rhombohedral BaPdZn2 (10-14) surface (R-3m); ML-RPBE; energy of oxygen adsorption with the revised Perdew–Burke–Ernzerhof (RPBE) functional -1.11 eV
tetragonal HfSi3V2 (211) surface (I4/mmm); ML-RPBE; energy of nitrogen adsorption with the revised Perdew–Burke–Ernzerhof (RPBE) functional -1.59 eV